Values estimated by a neural network for possibly hypothetical materials (not simulated directly)

Crystal & Symmetry & Method & C$_{44}$ [GPa] \\
\hline
AuTa$_4$Nb$_5$ & P4/mmm, no. 123 & ML-DFT-r2SCAN & 43.0 \\
Fe$_2$Pb & Cmcm, no. 63 & ML-DFT-r2SCAN & 20.5 \\
Sb$_2$S$_3$ & P2$_1$/c, no. 14 & ML-r2SCAN+rVV10 & 16.2 \\
Ca$_4$Mg$_9$Ga$_3$ & Pnma, no. 62 & ML-r2SCAN+rVV10 & 27.2 \\
Zr$_{10}$In$_3$Sb$_3$ & P-62m, no. 189 & ML-DFT-r2SCAN & 46.6 \\
Co2(PO4)(OH) & Pnnm & ML-r2SCAN+U & 37.5 \\
BaScCrO$_6$ & P312, no. 149 & ML-DFT-r2SCAN & 22.8 \\
CaY$_2$CSb & P4/mmm, no. 123 & ML-DFT-r2SCAN & 53.0 \\
Ca$_2$Sc$_4$Zn$_6$Pd$_2$Pt$_7$ & Pmm2, no. 25 & ML-DFT-r2SCAN & 41.0 \\
PaVFe$_2$Sb$_2$ & Pm, no. 6 & ML-DFT-r2SCAN & 51.5 \\
SrPd(BO$_3$)$_2$ & P-1, no. 2 & ML-DFT-r2SCAN & 42.1 \\
Ba$_5$Y$_8$Ni$_4$O$_{21}$ & I4/m, no. 87 & ML-r2SCAN+U & 54.8 \\